Machine-learning estimates, not calculations

crystal  symmetry  system  theory  remark  result
rutile SnO2  P42/mnm  As on Sn's site next to S on O's site  ML-predicted HSE06  shallow levels aren't counted  trap level E$_{t}$ − E$_{v}$ (3+/+) 1.07 eV
IGZO (InGaZnO$_{4}$)  P2/m  aluminum incorporated on the zinc sublattice adjacent to arsenic incorporated on the zinc sublattice, chemically ordered alloy  surrogate HSE06  -  complex binding energy (neutral defects, energy cost of separating the pair) -0.27 eV
monoclinic zirconium dioxide  -  interstitial nitrogen diffusion, singly negative  ML-estimated r2SCAN  -  migration barrier 1.94 eV
zinc selenide (ZnSe)  -  calcium incorporated on the zinc sublattice adjacent to molybdenum incorporated on the zinc sublattice  surrogate HSE06  shallow levels aren't counted  trap level E$_{t}$ − E$_{v}$ (2+/+) 0.66 eV
sapphire (aluminum oxide)  -  lithium incorporated on the aluminum sublattice adjacent to the oxygen vacancy  ML-predicted HSE06  shallow levels aren't counted  trap level E$_{t}$ − E$_{v}$ (+/0) 0.75 eV
zinc oxide (ZnO)  -  silicon incorporated on the zinc sublattice adjacent to zirconium incorporated on the zinc sublattice  estimated HSE06  -  complex binding energy (Si$_\text{Zn}^{2+}$ + Zr$_\text{Zn}^{2+}$ + 2 e⁻ -> (Si$_\text{Zn}$–Zr$_\text{Zn}$)$^{2+}$, energy cost of separating the pair) -0.87 eV
HZO (HfZrO$_{4}$)  Pc  arsenic incorporated on the hafnium sublattice adjacent to strontium incorporated on the hafnium sublattice, chemically ordered alloy  estimated HSE06  -  complex binding energy (As$_\text{Hf}^{+}$ + Sr$_\text{Hf}^{2-}$ -> (As$_\text{Hf}$–Sr$_\text{Hf}$)$^{-}$, energy cost of separating the pair) 0.83 eV
boron nitride (BN)  F-43m  molybdenum incorporated on the boron sublattice adjacent to oxygen incorporated on the nitrogen sublattice  surrogate HSE06  -  complex binding energy (Mo$_\text{B}^{0}$ + O$_\text{N}^{+}$ -> (Mo$_\text{B}$–O$_\text{N}$)$^{+}$, energy cost of separating the pair) 1.13 eV
wurtzite beryllium oxide  -  interstitial chromium diffusion, singly positive  estimated r2SCAN  -  migration barrier 1.74 eV
germanium (Ge)  -  substitutional arsenic dopant adjacent to a substitutional magnesium dopant  estimated HSE06  -  complex binding energy (neutral defects, energy cost of separating the pair) 1.77 eV
A-type lanthana  -  silicon incorporated on the lanthanum sublattice adjacent to a chlorine interstitial  surrogate HSE06  -  complex binding energy (Si$_\text{La}^{+}$ + Cl$_\text{i}^{-}$ -> (Si$_\text{La}$–Cl$_\text{i}$)$^{0}$, energy cost of separating the pair) 1.07 eV
gallium nitride (GaN)  -  hafnium incorporated on the gallium sublattice adjacent to niobium incorporated on the gallium sublattice  ML-HSE06  -  complex binding energy (Hf$_\text{Ga}^{+}$ + Nb$_\text{Ga}^{0}$ + e⁻ -> (Hf$_\text{Ga}$–Nb$_\text{Ga}$)$^{0}$, energy cost of separating the pair) 0.34 eV